# Output of a DFT surrogate

Task: estimate the ML-r²SCAN result for NaCr2EuO8 (space group No. 119).
Answer: electron effective mass m* 25.1 m_0

Task: estimate the ML-r²SCAN result for BaTcO3 (space group No. 58).
Answer: electron effective mass m* 2.01 m_0

Task: estimate the ML-r2SCAN+U result for Ga3Fe2Ir3S6O6 (space group No. 8).
Answer: electron effective mass m* 9.6 m_0

Task: estimate the ML-r2SCAN, over all directions result for BiCu16In8Ga7Se16S16 (space group No. 1).
Answer: electron effective mass m* 0.125 m_0

Q: What does ML-r2SCAN+rVV10 give for Ga5H12I3Pd2N (space group P-1)?
A: The electron effective mass m* is 1.24 m_0.

Q: What does ML-HSE06 with spin-orbit coupling where it matters, over all directions give for Ca2MnTe3As4 (space group No. 85)?
A: The electron effective mass m* is 0.43 m_0.

Q: What does ML-r²SCAN give for K2SrGeO4 (space group No. 82)?
A: The electron effective mass m* is 0.46 m_0.

Task: estimate the ML-r²SCAN result for Cs2RbF3 (space group No. 139).
Answer: electron effective mass m* 0.46 m_0

Task: estimate the ML-r²SCAN result for Cs2KInF6 (space group No. 225).
Answer: electron effective mass m* 0.53 m_0

Task: estimate the ML-r²SCAN result for Ba3Y2O6 (space group C2).
Answer: electron effective mass m* 0.84 m_0

Q: What does ML-r2SCAN+rVV10 give for GaTeBr7 (space group No. 7)?
A: The electron effective mass m* is 3.1 m_0.

Q: What does ML-r²SCAN give for RbHP2O6 (space group P-1)?
A: The electron effective mass m* is 0.54 m_0.

Q: What does ML-r²SCAN give for AlZnAgHg3S6 (space group No. 2)?
A: The electron effective mass m* is 0.169 m_0.

Q: What does ML-r2SCAN+rVV10 give for Na5SnBi3 (space group No. 14)?
A: The electron effective mass m* is 0.198 m_0.

Q: What does ML-r2SCAN+rVV10 give for K2SrThPb2Br14 (space group No. 12)?
A: The electron effective mass m* is 5.6 m_0.

Task: estimate the ML-r2SCAN+U result for Ca3Rh2TiO8 (space group No. 4).
Answer: electron effective mass m* 1.38 m_0